amorphous Si21.5Al7.6Ti5.5O65.4 was studied in ML-r2SCAN (remark: a learned potential made the glass), where its predicted bandgap with tail states equals 3.18 eV.
amorphous SiSbSe (atomic ratio Si:Sb:Se = 29:6:65) was studied in ML-r2SCAN+D3 (remark: a learned potential made the glass), where its predicted band gap Eg excluding band-tail states equals 2.23 eV.
Within ML-HSE06, amorphous GeAsSbSe (atomic ratio Ge:As:Sb:Se = 21:6:22:51) (remark: a learned potential made the glass) is found to have a predicted band gap Eg excluding band-tail states of 1.79 eV.
amorphous Si14Ta11.4Sc7.2O67.4 was studied in ML-HSE06 (remark: a learned potential made the glass), where its predicted bandgap with tail states equals 5.11 eV.
Within ML-HSE06, amorphous As36Ge15Sb14Se35 (remark: a learned potential made the glass) is found to have a predicted band gap Eg excluding band-tail states of 1.72 eV.
amorphous Al42Sb41La17 oxide was studied in ML-r2SCAN (remark: a learned potential made the glass), where its predicted bandgap with tail states equals 3.17 eV.
Within ML-r2SCAN+D3, amorphous GeAsTe (atomic ratio Ge:As:Te = 12:47:41) (remark: a learned potential made the glass) is found to have a predicted band gap Eg excluding band-tail states of 1.09 eV.
Within ML-r2SCAN+D3, amorphous Si40As15Te45 (remark: a learned potential made the glass) is found to have a predicted band gap Eg excluding band-tail states of 1.31 eV.
amorphous Si24.5Y8.6Ta1.4O65.5 was studied in ML-r2SCAN (remark: a learned potential made the glass), where its predicted bandgap with tail states equals 4.55 eV.
Within ML-HSE06, amorphous GeSeS (atomic ratio Ge:Se:S = 21:53:26) (remark: a learned potential made the glass) is found to have a predicted band gap Eg excluding band-tail states of 2.61 eV.
Within ML-HSE06, amorphous GeTeSe (atomic ratio Ge:Te:Se = 23:45:32) (remark: a learned potential made the glass) is found to have a predicted band gap Eg excluding band-tail states of 1.61 eV.
Within ML-r2SCAN+D3, amorphous GeSiS (atomic ratio Ge:Si:S = 42:18:40) (remark: a learned potential made the glass) is found to have a predicted band gap Eg excluding band-tail states of 1.53 eV.
Within ML-HSE06, amorphous Si20.2Mg10.3Ti6.2O63.2 (remark: a learned potential made the glass) is found to have a predicted bandgap with tail states of 4.48 eV.
amorphous Si17Sb14Se40Te29 was studied in ML-r2SCAN+D3 (remark: a learned potential made the glass), where its predicted band gap Eg excluding band-tail states equals 1.53 eV.
Within ML-HSE06, amorphous Si–Sc–Ta–Ti–O–N (22.1 at.% Si, 5.6 at.% Sc, 3.9 at.% Ta, 3.5 at.% Ti, 56.5 at.% O and 8.4 at.% N) (remark: a learned potential made the glass) is found to have a predicted bandgap with tail states of 3.87 eV.
amorphous Si51Mg40Sr9 oxynitride with 7% N was studied in ML-HSE06 (remark: a learned potential made the glass), where its predicted bandgap with tail states equals 4.74 eV.
Within ML-HSE06, amorphous AsSbSe (atomic ratio As:Sb:Se = 11:30:59) (remark: a learned potential made the glass) is found to have a predicted band gap Eg excluding band-tail states of 1.84 eV.
amorphous GeAsSeS (atomic ratio Ge:As:Se:S = 18:16:36:30) was studied in ML-HSE06 (remark: a learned potential made the glass), where its predicted band gap Eg excluding band-tail states equals 2.62 eV.
amorphous Si75Sr15Al10 oxynitride with 40% N was studied in ML-r2SCAN (remark: a learned potential made the glass), where its predicted bandgap with tail states equals 3.44 eV.
amorphous SiAsTe (atomic ratio Si:As:Te = 9:41:50) was studied in ML-HSE06 (remark: a learned potential made the glass), where its predicted band gap Eg excluding band-tail states equals 1.47 eV.
Within ML-r2SCAN, amorphous Si17.4Ta13.7O68.9 (remark: a learned potential made the glass) is found to have a predicted bandgap with tail states of 4.03 eV.
amorphous Si22.6La5.7Ta4.4Al1O66.3 was studied in ML-r2SCAN (remark: a learned potential made the glass), where its predicted bandgap with tail states equals 4.20 eV.
Within ML-r2SCAN, amorphous Sr17.3Si15.6Mg9.3O57.8 (remark: a learned potential made the glass) is found to have a predicted bandgap with tail states of 4.12 eV.
Within ML-r2SCAN, amorphous Si–Sr–O–N (23.3 at.% Si, 19.8 at.% Sr, 38.1 at.% O and 18.8 at.% N) (remark: a learned potential made the glass) is found to have a predicted bandgap with tail states of 2.98 eV.